Machine-learning estimates, not calculations

With surrogate r2SCAN+rVV10, we obtain for HfRu(100)/RbSmO2(10-14) (remark: this method failed a lab check: work of separation) a separation work of 1.45 J m-2.
With surrogate r2SCAN+rVV10, we obtain for Cu(001) on SnO2-ended BaSnO3(001) (cubic perovskite structure) (remark: this method failed a lab check: a work of adhesion's change between two substrates) an ideal work of separation (W_sep) of 1.66 J m-2.
Calculations on Os(10-10)/InP(100) with surrogate r2SCAN+rVV10 (remark: this method failed a lab check: work of separation) yield a separation work of 3.47 J m-2.
With surrogate r2SCAN+rVV10, we obtain for ThN(111)/TiGa3(001) a separation work of 3.17 J m-2.
With surrogate r2SCAN+rVV10, we obtain for RuAl(110)/YbPd(110) a separation work of 2.92 J m-2.
With surrogate r2SCAN+rVV10, we obtain for VNi3(112)/TlF(001) (remark: this method failed a lab check: work of separation) a separation work of 1.14 J m-2.
Calculations on Sr2SnS4(100)/RbH(110) with surrogate r2SCAN+rVV10 yield a separation work of 0.65 J m-2.
With surrogate r2SCAN+rVV10, we obtain for SrSn(010)/ferroelectric orthorhombic HfO2(110) (remark: this method failed a lab check: work of separation) a separation work of 1.55 J m-2.
With surrogate r2SCAN+rVV10, we obtain for P4/mcc NbTe4(110) on I41/amd TbPO4(100) (remark: this method failed a lab check: work of separation) a separation work of 0.3 J m-2.
With surrogate r2SCAN+rVV10, we obtain for NbPd3(001)/TmTl(110) a separation work of 3.25 J m-2.
Calculations on NdHg(111)/NbAs2(20-1) with surrogate r2SCAN+rVV10 yield a separation work of 2.22 J m-2.
Calculations on YSe(100)/tetragonal GeO2(100) with surrogate r2SCAN+rVV10 (remark: this method failed a lab check: work of separation) yield a separation work of 2.31 J m-2.
With surrogate r2SCAN+rVV10, we obtain for P4/mbm Nb3B2(100) on P63/mmc NiSb(10-10) a separation work of 3.14 J m-2.
Calculations on Ta2C(0001)/NiSb2(010) with surrogate r2SCAN+rVV10 yield a separation work of 2.77 J m-2.
Calculations on Hf3Te2(001)/Ho(0001) with surrogate r2SCAN+rVV10 yield a separation work of 1.48 J m-2.
With surrogate r2SCAN+rVV10, we obtain for the δ-MoN-type MoN(10−11)/Al3Sc(111) interface (remark: this method has passed no lab check, and failed one on pairs that react) an ideal work of separation (W_sep) of 3.35 J m-2.